Approximate values: calculated results with some random noise added.

Property: conduction band discontinuity ΔEc (positive if higher in the film); system: Ba3GeO(010) (Pnma) grown on SiO2(001) (I-42d); approximate r2SCAN+rVV10 with HSE06 band edges value: -1.50 eV.
We consider La2Hf2O7(110) (Fd-3m) grown on Ga2Se3(010) (Cc), for which the approximate r2SCAN+rVV10 with HSE06 band edges conduction band discontinuity ΔEc (positive if higher in the film) is about 1.7 eV.
For BaMg2As2(0001) (P-3m1) grown on MgF2(100) (P42/mnm), we find the approximate r2SCAN+rVV10 with HSE06 band edges conduction band discontinuity ΔEc (positive if higher in the film) to be about -1.12 eV.
When InN(11-20) (P63mc) grown on AgCoO2(10-10) (P63/mmc) is treated with approximate r2SCAN+rVV10 with HSE06 band edges, the conduction band discontinuity ΔEc (positive if higher in the film) is about -1.85 eV.
